Machine-learning estimates, not calculations

According to surrogate r2SCAN+rVV10, the P-62m tantalum nitride (11-20)/Pnma tin sesquisulfide (001) interface (remark: this method failed a lab check: work of separation) has a work of separation of 0.41 J/m². At the surrogate r2SCAN+rVV10 level, the Pm-3m lanthanum tristannide (111)/I4/mmm Sm2O2Te(101) interface (remark: this method failed a lab check: work of separation) shows a work of separation of 0.78 J/m². At the surrogate r2SCAN+rVV10 level, Pnma BaH2(001) on Fm-3m Tl2PtCl6(111) shows a work of separation of 0.58 J/m². At the surrogate r2SCAN+rVV10 level, the I4/mmm Ca4As2O(101)/P63/mmc SrAgP(10-10) interface shows a work of separation of 1.24 J/m². At the surrogate r2SCAN+rVV10 level, the Pm-3m TbMg(100)/P4/nmm lanthanum copper oxysulfide (001) interface (remark: this method failed a lab check: work of separation) shows a work of separation of 2.63 J/m². According to surrogate r2SCAN+rVV10, the Fm-3m copper(111)/I-4 trinickel phosphide (110) interface has a work of separation of 3.05 J/m². At the surrogate r2SCAN+rVV10 level, the Fm-3m iridium(111)/R-3m magnesium cyanamide (11-20) interface (remark: this method failed a lab check: work of separation) shows a work of separation of 1.21 J/m². According to surrogate r2SCAN+rVV10, the Im-3m tungsten(100)/Pnnm calcium chloride (100) interface (remark: this method failed a lab check: work of separation) has a work of separation of 0.78 J/m².